# Values estimated by a neural network for real and hypothetical materials

Calculations on rhombohedral V6MnGa (space group #166) with ML-r²SCAN yield a rms Fermi velocity of 2.40 ×10⁵ m/s.
With ML-r²SCAN, we obtain for tetragonal MoPt2Ge (space group #139) a rms Fermi velocity of 4.62 ×10⁵ m/s.
Calculations on Mo4LaO2 (space group Cccm) with ML-r²SCAN yield a rms Fermi velocity of 4.33 ×10⁵ m/s.
Calculations on trigonal La2AgAu6 (space group #164) with ML-r²SCAN yield a rms Fermi velocity of 5.88 ×10⁵ m/s.